These calculated values have been blurred a little, so none is exact.

For the crystalline MoWC₂/a-ZrO₂ interface, with 4.5 interfacial O atoms per nm² (remark: a learned potential made the glass), approximate r2SCAN gives the unrelaxed work of separation as about 3.1 J/m².
The predicted unrelaxed work of separation for Cd3Ga on amorphous Al2O3 (remark: a learned potential made the glass), using approximate r2SCAN, is about 0.6 J/m².
Based on approximate r²SCAN+rVV10, the unrelaxed work of separation for single-layer α-In₂Se₃ (octahedral In down) contacted by Zr (0001) (remark: the sheet didn't stay whole) is estimated at about 6.12 J/m².
With approximate r2SCAN, the unrelaxed work of separation for crystalline Mo3Pb on amorphous Al2O3 with 2 O/nm² between them (remark: a learned potential made the glass) is about 1.23 J/m².
For the CoHf/a-HfO₂ interface (remark: a learned potential made the glass), we find the approximate r2SCAN unrelaxed work of separation to be 3.58 J/m².
Approximate r2SCAN predicts the unrelaxed work of separation for crystalline V3TiN4 on amorphous ZrO2 with 7 O/nm² between them (remark: a learned potential made the glass) to be 4.42 J/m².
In the approximate r²SCAN+rVV10 description of single-layer arsenene contacted by HfN (100) (remark: the sheet didn't stay whole), the unrelaxed work of separation is 1.97 J/m².
System: the crystalline Cu/a-HfO₂ interface (remark: a learned potential made the glass); functional: approximate r2SCAN; unrelaxed work of separation: about 0.6 J/m².
The unrelaxed work of separation obtained with approximate r²SCAN+rVV10 for single-layer WSSe (Se side down) contacted by Co (101̄0) is about 0.7 J/m².
Property: unrelaxed work of separation; system: Al3Y on amorphous SiO2 (remark: a learned potential made the glass); approximate r2SCAN value: about 1.4 J/m².
For single-layer MoSi₂N₄ contacted by Sc (0001), we find the approximate r²SCAN+rVV10 unrelaxed work of separation to be about 1.14 J/m².
The approximate r2SCAN result for the unrelaxed work of separation of the crystalline HfNbC₂/a-Al₂O₃ interface, with 4.5 interfacial O atoms per nm² (remark: a learned potential made the glass) is 2.15 J/m².
With the approximate r2SCAN functional, the unrelaxed work of separation for the crystalline Ta₃YN₄/a-HfO₂ interface, with 7 interfacial O atoms per nm² (remark: a learned potential made the glass) works out to about 4.24 J/m².
Within the approximate r²SCAN+rVV10 approximation, the unrelaxed work of separation for single-layer SnS₂ contacted by TaC (100) (remark: the sheet didn't stay whole) takes the value about 1.92 J/m².
The approximate r²SCAN+rVV10 result for the unrelaxed work of separation of single-layer WSSe (S side down) contacted by Ag (110) is 0.59 J/m².
The predicted unrelaxed work of separation for monolayer MoTe2 on MoSi2(110), using approximate r²SCAN+rVV10, is 0.51 J/m².
